Machine-learning estimates for real and hypothetical materials.

Formula	Space group	System	Method	E_mig [eV]
SrZn3In	I4mm	In migration by the vacancy mechanism, path: the easiest	ML-r2SCAN on a learned potential's paths	0.89
H12C28S9N10	I4mm, No. 107	V_N migration, ion charge: -3, path: the easiest	ML-HSE06 on a learned potential's paths	1.29
Al4GeC4	P63mc, No. 186	V_Al migration, ion charge: 3, path: the easiest	ML-HSE06 on a learned potential's paths	1.34
Ba4HfGe3O12	I4mm	Ba migration by the vacancy mechanism, charge: 2, path: the easiest	ML-r2SCAN on a learned potential's paths	3.87